ML-r²SCAN gives Al2 N1 Ta3 (space group P4_132) a Debye temperature of 454 K. ML-r²SCAN predicts that Ag3GeAsN3 (space group Pmm2) has a Debye temperature of 294 K.